Estimates, from a fitted model

Columns: ML-estimated elastic constant C11 [GPa]; ML-estimated thermal conductivity [W/m·K]
NbN0.8883O0.0468 = 604 33
Cu0.99Au0.01 = 170 370
Al0.168In0.672Te = 42.0 0.72
Zr0.94Fe0.06O1.9091 = 341 5.0
Lu3Al9FeSn5 = 139 17
PtRh2Si2 = 334 15
Tl0.4Ag0.6 = 82 30
Si0.05Sn0.95 = 69 30
Si0.02Pb0.98 = 48.5 24
FeAlRe = 373 20
Cd0.9Mg0.1Se = 69 3.1
LiCaCl3 = 49.1 1.5
LaTb2As2P = 148 2.0
Ir4Fe = 471 40
Zn2Ge = 107 21
Tb0.1Er0.9 = 79 8